Estimates, from a fitted model

For each compound: ML-estimated enthalpy of formation ΔH_f [eV per atom]; ML-estimated Debye temperature [kelvin]; ML-estimated melting point [kelvins]; ML-estimated volume per atom [Å³/atom]
NdRhS3 | -1.44 340 1637 18.75
full-Heusler Co2HfSi | -0.68 400 1973 12.99
Ba3Cs2O14Ta4 | -3.12 330 1836 15.71
Br2H2MgO | -1.49 240 599 17.50
AuCsF4 | -1.88 140 638 20.1
AgF4Yb | -3.19 280 1248 13.47
AsNa7S6 (space group No. 198) | -1.10 290 946 22.7
CoTeI | -0.21 170 928 26.8